Estimated by a model fitted to DFT

Within ML-predicted r2SCAN+rVV10, LaSF (001) (P4/nmm) grown on SrHCl (001) (P4/nmm) is found to have a work of separation of 0.92 J/m2.
TiSi2 (111) (Fddd) grown on Cu2MgSiS4 (010) (Pmn21) was studied in ML-predicted r2SCAN+rVV10 (remark: this method failed a lab check: work of separation), where its work of separation equals 0.79 J/m2.
Within ML-predicted r2SCAN+rVV10, Ta2N (0001) (P-31m) grown on Rb2O (111) (Fm-3m) (remark: this method failed a lab check: work of separation) is found to have a work of separation of 0.48 J/m2.
Pm-3n Nb3Ge(111) on I41md NbAs(101) was studied in ML-predicted r2SCAN+rVV10, where its work of separation equals 3.33 J/m2.